The numbers that follow are not calculations or measurements: all are machine-learned estimates of what the specified method would give. Some random noise has been added.

For the complex formed when an interstitial Fe atom joins the Sn2V complex in diamond-cubic Ge (No. 227), the sequential binding energy (energy with which the preformed neutral cluster holds one further neutral interstitial) expected from estimated HSE06 hybrid DFT is 2.8 eV.
For the pairing energy for neutral defects (positive means attraction) of Pt on Si's site next to interstitial Au in diamond cubic Si (Fd-3m), estimated HSE06 hybrid DFT yields 1.2 eV.
Entry for Pd at an interstitial site added to a cluster of three Se substituted next to a vacancy in diamond cubic Si (Fd-3m) (remark: all defects neutral): estimated HSE06 hybrid DFT binding energy of the added interstitial = about 2.2 eV.
The table lists the estimated HSE06 hybrid DFT pair dissociation energy (energy needed to split the neutral pair into isolated neutral defects) for a pair of adjacent defects in MoS2 monolayer comprising a single Au adatom and the Na_Mo substitutional defect as 1.6 eV.
Method: estimated HSE06 hybrid DFT; property: binding energy of the complex (neutral defects, positive if bound); structure: the Auᵢ-Ta_Ge associate in zincblende SiGe (F4̄3m, ordered mixed crystal); value: 2.96 eV.
The value we adopt for the estimated HSE06 hybrid DFT binding energy (positive if they attract) (between neutral defects) of C on N's site next to Pd on Ga's site in wurtzite GaN (P63mc) is about 1.79 eV.
As for Fe on Ge's site next to interstitial W in diamond-cubic Ge (Fd-3m), the complex binding energy (neutral pair from neutral constituents, > 0 is attractive) with estimated HSE06 hybrid DFT comes out at 2.6 eV.
For reference, the estimated HSE06 hybrid DFT pairing energy for neutral pair from neutral constituents (isolated defects minus complex) for the Pd$_{\mathrm{i}}$–Sn$_{\mathrm{In}}$ pair in CuAu-I ordered In$_{0.5}$Ga$_{0.5}$As (compositionally ordered alloy) is about -0.1 eV.
In estimated HSE06 hybrid DFT, the capture energy (drop in energy on adding one neutral interstitial to the neutral cluster) associated with one Na atom in an interstitial position added to a complex of one vacancy and four N on adjoining lattice sites in silicon-I is about 3.7 eV.
With the estimated HSE06 hybrid DFT functional, the trapping energy (energy released when the neutral cluster binds one more neutral interstitial) for interstitial Ag added to a single Sn4V defect in elemental silicon works out to 1.4 eV.
Next is diamond-cubic germanium (Fd-3m) containing one Cl atom in an interstitial position attached to the dopant-decorated vacancy AsV, where estimated HSE06 hybrid DFT puts the interstitial detachment energy (cost of moving the added interstitial far from the cluster, all species neutral) at 2.4 eV.
Entry for a vacancy of Ge next to interstitial Ru in diamond-cubic Ge (Fd-3m): estimated HSE06 hybrid DFT binding energy (positive if they attract) (between neutral defects) = about 3.4 eV.
